Rough figures, taken from calculations and perturbed at random

- 3C-SiC, H_i diffusion, 1+ charge state: approximate DFT-HSE06 E_mig for 3D diffusion 0.5 eV
- HfZrO4 (Pc), Y_Hf-Ti_Hf, ordered alloy phase: approximate DFT-HSE06 transition level ε(2-/-) measured from the VBM 3.94 eV
- wurtzite AlN (P63mc), Zr on Al's site next to a vacancy of N: approximate DFT-HSE06 transition level ε(-/0) measured from the VBM 4.19 eV
- β-Si3N4, Si_N-Mg_Si: approximate DFT-HSE06 transition level ε(2-/-) measured from the VBM 3.77 eV
- baddeleyite-type HfO2, V_O-Nb_Hf: approximate DFT-HSE06 association energy (energy cost of separating the pair) for Nb_Hf (q = 0) + V_O (q = +1) -> (Nb_Hf-V_O) (q = +1) 0.62 eV
- monoclinic Ga2O3, Sn_Ga-Be_Ga: approximate DFT-HSE06 association energy (energy cost of separating the pair) for Be_Ga (q = 0) + Sn_Ga (q = +1) -> (Be_Ga-Sn_Ga) (q = +1) 0.36 eV
- sapphire (Al2O3), Zr_Al-Zr_Al: approximate DFT-HSE06 transition level ε(0/+) measured from the VBM 5.39 eV
- wurtzite GaN (P6_3mc), H_i-As_N: approximate DFT-HSE06 transition level ε(-/+) measured down from the CBM 0.54 eV
- hexagonal La2O3, Ge_La-Ge_La: approximate DFT-HSE06 transition level ε(2-/0) measured from the VBM 3.33 eV
- α-quartz SiO2, S_O-P_Si: approximate DFT-HSE06 association energy (energy cost of separating the pair) for P_Si (q = +1) + S_O (q = 0) -> (P_Si-S_O) (q = +1) 0.26 eV
- diamond cubic Si (Fd-3m), S_Si-B_Si: approximate DFT-HSE06 association energy (energy cost of separating the pair) for n-type limit, EF = Ec -0.02 eV
- diamond (C), Al_C-Al_C: approximate DFT-HSE06 association energy (energy cost of separating the pair) for Al_C (q = -1) + Al_C (q = -1) -> (Al_C-Al_C) (q = -2) -3.75 eV
- bixbyite In2O3 (Ia-3), N_O-F_O: approximate DFT-HSE06 association energy (energy cost of separating the pair) for F_O (q = +1) + N_O (q = 0) -> (F_O-N_O) (q = +1) -0.16 eV
- Au (Fm-3m), Pt migration by the vacancy mechanism, fcc, on Au's site, paired with a vacancy of Au: approximate DFT-r2SCAN E_mig for 3D diffusion 1.1 eV
- sinoite (Si2N2O), H_i-N_O: approximate DFT-HSE06 transition level ε(0/+) measured from the VBM -0.07 eV
- sphalerite ZnSe, H_i-Al_Zn: approximate DFT-HSE06 transition level ε(0/2+) measured from the VBM 0.78 eV